To the reader: each result here is what a machine-learned model estimates the named functional would give, not a calculation or measurement. Some random noise has been added.

The estimated HSE binding energy (positive if they attract) (between neutral defects) for a complex of a substitutional ruthenium impurity and the chromium interstitial in germanium (Ge) is 2.1 eV.
When a vacancy of Ti next to Au on Sr's site in tetragonal SrTiO3 (I4/mcm) is treated with estimated HSE, the binding energy (positive if they attract) (between neutral defects) is 1.2 eV.
Estimated binding energy (positive if they attract) (between neutral defects) for the Ta_Ge-Be_Ge associate in zinc-blende Si0.5Ge0.5 (ordered alloy structure) (estimated HSE): 0.82 eV.
The incremental binding energy (separate cluster and interstitial minus the combined complex, all neutral) that estimated HSE assigns to a single Si2V defect in diamond-cubic germanium (Fd-3m) with a single Ni interstitial attached is about 3.87 eV.
Modelling the Ba_Ge-Nb_i associate in zincblende SiGe (#216, long-range-ordered alloy) with estimated HSE, one finds that the binding energy (neutral pair from neutral constituents, energy cost of separating the pair) is 2.52 eV.
The estimated r²SCAN prediction for the segregation energy (dopant energy at the best interface site minus that inside the semiconductor) of one Cu atom in an interstitial position at the interface that silicon(110) forms with TiCu<sub>2</sub>Al (remark: an idealized interface) is about -1.5 eV.
Evaluating the binding energy Eb (positive = bound) for neutral pair from neutral constituents for a Se–Hf defect pair (Se(O)–Hf(i)) in ZnGaInO4 (P2/m, No. 10, long-range-ordered alloy) with estimated HSE gives -0.39 eV.
